Estimates from a network trained on simulations for materials that may not exist (not simulated directly).

Formula, Space group, System, Method, Remark, Result
magnesium silicon diphosphide, I4̄2d, -, ML-HSEsol, without LO-TO splitting, top zone-centre optical mode 493 cm^-1
(1 0 1̄)-oriented MoInCa₂O₆ surface, P2₁/c, from the bulk band edges, ML-DFT-HSE06, -, ionization potential (IP) 5.1 eV
V₂Fe₄O₁₁, Cc, -, ML-DFT-HSE06, -, high-frequency relative permittivity 5.1
(2 0 1)-oriented zinc metavanadate surface, P2₁/c, -, ML-DFT-r2SCAN, -, ionization potential (IP) 8.1 eV
Sc(0001)/1L MoSSe (S side down) contact, -, -, ML-r2SCAN+rVV10, -, energy per unit area to separate the interface into unrelaxed slabs 3.0 J m⁻²
strontium monoaluminate, P2₁/m, "Al_Sr + Sr_Al antisite pair, charge: 0", ML-DFT-r2SCAN, -, formation energy of a close antisite pair 5.7 eV
ordered K₀.₅Na₀.₅InO₂, R3̄m, -, ML-DFT-r2SCAN, -, CBM effective mass 0.3 mₑ
SnY₂Te, I4₁/amd, -, ML-DFT-HSE06, -, predicted E_gap 0.0 eV